ML estimates for materials that may not exist.

ML-r²SCAN run on bismuth in nickel at 650 K finished: Gibbs free energy of grain boundary segregation = -1.15 eV
ML-r²SCAN+rVV10 with HSE06 band edges run on P-4m2 AlGaAs2(001) [zincblende (100)] on Fd-3m C(100) finished: VBO (AlGaAs2 − C) = 0.16 eV